Estimated by a model fitted to DFT

HfZrO4 in Pc, P on Zr's site next to a vacancy of O, an ordered alloy; estimated HSE06 hybrid DFT; E_b (isolated defects minus complex) for Fermi level at the host's own trapped hole's level: 0.72 eV
cubic ZnSe, Li–Nb complex (Li_Zn–Nb_Zn); surrogate HSE06 hybrid DFT; E_b (isolated defects minus complex) for Fermi level at the valence band maximum: 0.44 eV
GaP in F-43m, Pd migration by the interstitial mechanism, zinc-blende, charge +2; estimated r2SCAN meta-GGA; migration barrier: 0.78 eV
zincblende GaAs in F4̄3m, cubic, Li–Zn complex (Li_Ga–Zn_Ga); surrogate HSE06 hybrid DFT (remark: shallow levels aren't counted); (-/2-) double acceptor level above the valence band: 0.36 eV
rhombohedral LaAlO₃ in R3̄c, rhombohedral, Mg–Sb complex (Mg_Al–Sb_La); ML-estimated HSE06 hybrid DFT; E_b (isolated defects minus complex) for neutral pair from neutral constituents: 3.08 eV
wurtzite AlN in P6₃mc, hexagonal, In–Te complex (In_Al–Te_N); ML-estimated HSE06 hybrid DFT; E_b (isolated defects minus complex) for (In_Al-Te_N)× from In_Al× + Te_N×: 0.31 eV
tetragonal SrTiO3 in I4/mcm, P on O's site next to Zr on Ti's site; estimated HSE06 hybrid DFT; E_b (isolated defects minus complex) for Fermi level in the middle of the gap: 0.01 eV
bixbyite In₂O₃, F–Mn complex (Fᵢ–Mnᵢ); ML-HSE06 hybrid DFT; E_b (isolated defects minus complex) for (Fᵢ-Mnᵢ)••• from Fᵢ× + Mnᵢ•••: 1.07 eV
polar orthorhombic HfO₂ in Pca2₁, orthorhombic, F–La complex (F_O–La_Hf); estimated HSE06 hybrid DFT; E_b (isolated defects minus complex) for (F_O-La_Hf)× from F_O• + La_Hf′: 0.44 eV
CuAu-type InGaAs₂, Cu–Sr complex (Cu_In–Sr_Ga), atomically ordered alloy; surrogate HSE06 hybrid DFT (remark: shallow levels aren't counted); (-/2-) double acceptor level above the valence band: 0.4 eV
wurtzite ZnO, Re–Cl complex (Re_Zn–Clᵢ); ML-predicted HSE06 hybrid DFT (remark: shallow levels aren't counted); (3+/2+) triple donor level above the valence band: 1.31 eV
rutile SnO2 in P42/mnm, Ta on Sn's site next to Ti on Sn's site; surrogate HSE06 hybrid DFT; E_b (isolated defects minus complex) for neutral pair from neutral constituents: 0.16 eV
hexagonal GaN, Li–Zr complex (Li_Ga–Zr_Ga); ML-HSE06 hybrid DFT; E_b (isolated defects minus complex) for (Li_Ga-Zr_Ga)′ from Li_Ga′′ + Zr_Ga•: 1.19 eV
corundum (Al₂O₃), In–Na complex (In_Al–Na_Al); surrogate HSE06 hybrid DFT (remark: shallow levels aren't counted); (+/0) donor level above the valence band: 0.65 eV
4H-SiC in P6₃mc, hexagonal, S–S complex (S_C–S_C); ML-HSE06 hybrid DFT (remark: shallow levels aren't counted); (4+/2+) transition level above the valence band: 1.51 eV
monoclinic ZrO₂ in P2₁/c, monoclinic, Se–Si complex (Se_O–Si_Zr); ML-estimated HSE06 hybrid DFT (remark: shallow levels aren't counted); (0/2-) transition level above the valence band: 5.05 eV